The numbers that follow are not calculations or measurements: all are machine-learned estimates of what the specified method would give. Some random noise has been added.

For Li in an interstitial position complexed with substitutional As on the Sc site (Li_i–As_Sc) in cubic scandium oxide (Ia-3, no. 206), the binding energy of the complex for neutral defects (energy released on pairing) at the estimated DFT-HSE06 level of theory is about 1.4 eV.
In estimated DFT-HSE06, the E_bind (neutral defects, positive means attraction) associated with Br incorporated on the Te sublattice next to Sr incorporated on the Cd sublattice in zinc-blende CdTe (#216) is 0.8 eV.
Note on the complex formed by Al incorporated on the Ti sublattice and a Zr interstitial in rutile titania (P4₂/mnm): association energy (neutral pair from neutral constituents, positive means attraction) with estimated DFT-HSE06 is 3.77 eV.
Next is an O vacancy complexed with Mg-site Fe in B1 magnesia, where estimated DFT-HSE06 puts the binding energy (isolated defects minus complex) for neutral pair from neutral constituents at about 1.3 eV.
